Surrogate-model predictions

estimated r2SCAN+rVV10 predicts that the half-Heusler LiZnN(110)/Th3P4-type Th₃Sb₄(110) interface has a work of separation per unit area of 1.6 J/m2.

estimated r2SCAN+rVV10 gives the β-Mn-type Mo₃Al₂C(100)/cubic CaO(100) interface (remark: this method failed a lab check: work of separation) a work of separation per unit area of 1.7 J/m2.

estimated r2SCAN+rVV10 gives P63/mmc Mo2GaC(0001) on P42/mnm CoGa3(111) a work of separation per unit area of 4.1 J/m2.

estimated r2SCAN+rVV10 gives the Ni(001)–TiC(001) (rock salt type) interface (remark: this method has passed no lab check, and failed one on pairs that react) an interface separation energy of 3.6 J/m2.

estimated r2SCAN+rVV10 gives the α-W(110)/orthorhombic Pd₃S(001) interface a work of separation per unit area of 3.6 J/m2.

estimated r2SCAN+rVV10 gives the hexagonal Ru(0001)/orthorhombic BaCu₂Se₂(001) interface (remark: this method failed a lab check: work of separation) a work of separation per unit area of 2.7 J/m2.

estimated r2SCAN+rVV10 gives the monoclinic TaSb₂(001)/rhombohedral LaSb₅O₁₂(101̄4) interface (remark: this method failed a lab check: work of separation) a work of separation per unit area of 3.1 J/m2.

estimated r2SCAN+rVV10 predicts that the η′-Cu₆Sn₅(100)/B20 PdGa(100) interface has a work of separation per unit area of 1.9 J/m2.

estimated r2SCAN+rVV10 gives Pnma Ni3B(010) on P4/nmm SrHBr(001) (remark: this method failed a lab check: work of separation) a work of separation per unit area of 0.7 J/m2.

estimated r2SCAN+rVV10 gives the tetragonal Hf₃Te₂(001)/monoclinic YTaO₄(001) interface (remark: this method failed a lab check: work of separation) a work of separation per unit area of 0.5 J/m2.

estimated r2SCAN+rVV10 gives Pm-3m BaNbO3(110) on P-6m2 NbN(10-10) a work of separation per unit area of 1.2 J/m2.

estimated r2SCAN+rVV10 gives Pt(111) on ZnAl2O4(001) (spinel structure) (remark: this method failed a lab check: a work of adhesion's change between two substrates) an interface separation energy of 1 J/m2.

estimated r2SCAN+rVV10 predicts that the Ir(111)–Mo-terminated Mo₂B(001) (CuAl2 type) interface (remark: this method has passed no lab check, and failed one on pairs that react) has an interface separation energy of 5.8 J/m2.

estimated r2SCAN+rVV10 gives P42/mnm RuO2(100) on P6/mmm YSi2(10-10) a work of separation per unit area of 3.9 J/m2.

estimated r2SCAN+rVV10 predicts that P4/mbm Ta3B2(100) on F-43m SiC(110) (remark: this method failed a lab check: work of separation) has a work of separation per unit area of 3.8 J/m2.

estimated r2SCAN+rVV10 gives the monoclinic Ni₃Sn₄(100)/orthorhombic InI(001) interface (remark: this method failed a lab check: work of separation) a work of separation per unit area of 1.2 J/m2.

estimated r2SCAN+rVV10 gives the cubic Nb₃Ge(110)/hexagonal TaB₂(101̄1) interface a work of separation per unit area of 4.3 J/m2.

estimated r2SCAN+rVV10 predicts that the body-centered tetragonal In(101)/trigonal MgBe₂N₂(0001) interface (remark: this method failed a lab check: work of separation) has a work of separation per unit area of 0.4 J/m2.

estimated r2SCAN+rVV10 gives the orthorhombic RuB₂(100)/cubic LaMg(111) interface a work of separation per unit area of 3.1 J/m2.

estimated r2SCAN+rVV10 predicts that the tetragonal NdOBr(001)/hexagonal CdS(101̄0) interface has a work of separation per unit area of 0.3 J/m2.

estimated r2SCAN+rVV10 gives the tetragonal ZrO₂(100)/cubic BaF₂(110) interface a work of separation per unit area of 1 J/m2.

estimated r2SCAN+rVV10 gives Ibam Ba2ZnAs2(010) on P213 OsSi(100) a work of separation per unit area of 2.3 J/m2.

estimated r2SCAN+rVV10 gives the fcc Pd(100)/β-Mo₂N(101) interface a work of separation per unit area of 4.6 J/m2.

estimated r2SCAN+rVV10 predicts that the cubic YZn(110)/cubic InAs(110) interface (remark: this method failed a lab check: work of separation) has a work of separation per unit area of 1.9 J/m2.